ML-r²SCAN+U gives the (110) face of monocalcium ferrite (CaFe$_2$O$_4$) (Imma) an ionization potential (IP) of 4.79 eV.
ML-r2SCAN gives the SrSe$_2$(012) surface (Pnma) an ionization potential (IP) of 4.45 eV.
ML-r2SCAN gives the K$_2$LiAlO$_3$(11$\bar{1}$) surface (C2/m) an ionization potential (IP) of 3.41 eV.
ML-r2SCAN predicts that the (0001) surface of TlYbO2 (R-3m) has an ionization potential (IP) of 4.52 eV.
ML-r2SCAN gives the (112) surface of Ca2LaCuF8 (I4/mmm) an ionization potential (IP) of 3.92 eV.
ML-r2SCAN gives the TmZnAsO(103) surface (P4/nmm) (remark: 4f levels left out) an ionization potential (IP) of 3.94 eV.
ML-r²SCAN+rVV10 gives the CuC$_2$H$_6$SBr(100) surface (P2$_1$/c) an ionization potential (IP) of 4.37 eV.
ML-r²SCAN+rVV10 predicts that the Al$_5$P$_3$S$_3$(010) surface (Pmc2$_1$) has an ionization potential (IP) of 6.38 eV.
ML-r²SCAN+rVV10 predicts that the Ga$_2$RuSeS(10$\bar{1}$1) surface (P$\bar{3}$m1) has an ionization potential (IP) of 4.95 eV.
ML-r2SCAN gives the Cs$_2$BaPb$_2$UO$_9$(10$\bar{1}$0) surface (P$\bar{3}$m1) an ionization potential (IP) of 5.54 eV.
ML-r²SCAN+rVV10 gives the InCr$_5$S$_8$($\bar{1}$21) surface (P1) an ionization potential (IP) of 5.39 eV.
ML-r2SCAN gives the YLaAl$_2$O$_6$(100) surface (P2$_1$/m) an ionization potential (IP) of 5.99 eV.
ML-r2SCAN gives the Ca$_3$Ga$_2$Sn$_2$IrO$_{10}$(421) surface (C2) an ionization potential (IP) of 4.28 eV.
ML-r2SCAN gives the (10-14) surface of CaPb(BO3)2 (R-3) an ionization potential (IP) of 6.56 eV.
ML-r²SCAN+rVV10 gives the (10-10) surface of Cs2Ag12Te7 (P-3) an ionization potential (IP) of 4.38 eV.
ML-r2SCAN predicts that the Ra$_3$P$_2$Te$_6$(01$\bar{1}$2) surface (R$\bar{3}$c) has an ionization potential (IP) of 4.57 eV.
ML-r2SCAN gives the Sr$_3$Ca$_2$Si$_2$N$_6$(11$\bar{1}$) surface (C2/c) an ionization potential (IP) of 2.25 eV.
ML-r2SCAN gives the (010) face of aluminum orthotantalate (AlTaO$_4$) (Cmcm) an ionization potential (IP) of 8.29 eV.
ML-r²SCAN+rVV10 predicts that the Zn$_3$ZrS$_5$(21$\bar{3}$0) surface (P6$_3$/mmc) has an ionization potential (IP) of 5.84 eV.
ML-r2SCAN predicts that the (10$\bar{1}$0) face of barium sulphite (BaSO$_3$) (P6$_3$/mmc) has an ionization potential (IP) of 4.88 eV.
ML-r2SCAN predicts that the (2-1-11) surface of CaP2O6 (P-31m) has an ionization potential (IP) of 7.37 eV.
ML-r²SCAN+U predicts that an ordered Ba0.5Sr0.5HfO3(10-10) slab (#194) has an ionization potential (IP) of 5.04 eV.
ML-r2SCAN gives the (100) surface of BaTe3O10 (P21/c) an ionization potential (IP) of 7.17 eV.
ML-r2SCAN predicts that the SiB$_4$CO$_6$(210) surface (F$\bar{4}$3m) has an ionization potential (IP) of 6.44 eV.